| formula | space group | method | energy of the lowest-lying plasmon [eV] |
|---|---|---|---|
| ZrPdIn5 | P4/mmm | ML-r2SCAN | 12 |
| Al6In4Ga5Au5 | P-43m | ML-r2SCAN | 13 |
| Ta2PtP | Cmcm | ML-r2SCAN | 21 |
| In2Pd4TlBi3 | P-1 | ML-r²SCAN+rVV10 | 12 |
| Sr2ScCrGaPt3 | P4mm | ML-r²SCAN+rVV10 | 12 |
| Dy2SbO2 | I4/mmm | ML-r2SCAN | 2 |
| ZrFeAg4Zn2 | P63/mmc | ML-r2SCAN | 11 |
| Ti2Mo2Rh13W3 | Cm | ML-r2SCAN | 10 |
| Zr4Ni3 | C2/m | ML-r2SCAN | 16 |
| La2SnBa | Cmcm | ML-r2SCAN | 10 |
| Ba2Ca2Hf5Sc3Fe3Au5 | I-4m2 | ML-r2SCAN | 12 |
| La6Mg7ZnPt9Rh | Pnma | ML-r2SCAN | 12 |